Estimates for ideal, clean interfaces

estimated r2SCAN+rVV10 predicts that I4/mmm In(101) on R-3 ScCl3(0001) (remark: this method failed a lab check: work of separation) has a work of interfacial separation of 0.2 J/m2.

estimated r2SCAN+rVV10 predicts that a film of hexagonal Sm(0001) on cubic NbC(100) has a work of interfacial separation of 2.7 J/m2.

estimated r2SCAN+rVV10 predicts that a film of cubic MgTe$_{2}$(100) on cubic MnS(100) has a work of interfacial separation of 0.5 J/m2.

estimated r2SCAN+rVV10 gives P63/mmc Pt2Si3(0001) on Pm-3n Nb3Te(111) a work of interfacial separation of 4.3 J/m2.